Estimates only: a machine-learned model predicted what each named method would give, and no value below is a calculation or measurement. Some random noise has been added.

The entry for the defect in germanium made by adding an extra Cu atom between lattice sites to a vacant site bordered by three Sn in substitutional positions (remark: all defects neutral) records the ML-estimated HSE06 interstitial-to-cluster binding energy as 2.02 eV.
The short answer is that the ML-estimated HSE06 neutral binding energy (referenced to the two isolated neutral defects, positive if pairing is favoured) for a single Ta atom replacing Mo immediately neighbouring a vacancy left by a missing Mo atom in monolayer MoSe2 is 0.8 eV.
Estimated defect-pair binding energy (all species neutral, positive for attraction) for a defect pair in BAs with P at a site normally held by As next to Si substituting for B (ML-estimated HSE06): 1.07 eV.
The table lists the ML-estimated HSE06 binding energy (separated minus paired, all defects neutral) for an interstitial Mo atom as a nearest neighbour of one Fe atom in an interstitial position in Ge (Fd-3m) as 1.5 eV.
With exchange and correlation described by ML-estimated r2SCAN+rVV10, the relaxed work of separation (cost per unit area of detaching the film, with the impurity on the more favourable face) for the Tl(0001)-on-Ga2O3(100) (β-gallia structure) interface carrying F at an areal density of 11.4 nm^-2 (remark: this method failed a lab check: a work of adhesion's change between two substrates) is about 0.4 J/m².
In this work, the pair dissociation energy (energy needed to split the neutral pair into isolated neutral defects) for a defect pair in Ge with one P atom in place of a host Ge atom next to interstitial Ag at the ML-estimated HSE06 level is 0.56 eV.
The ML-estimated HSE06 result for the association energy (energy released on pairing, with all species neutral) of a defect pair in rutile TiO2 with Be at a site normally held by Ti next to the Mo_i defect is 5.6 eV.
Entry for the Ag(001)/Pd2Si(11-21) (Fe2P structure) stack with Ti impurities at 3.8e14 cm⁻² between the layers (remark: not checked against measurements): ML-estimated r2SCAN work of separation = 2.4 J/m².
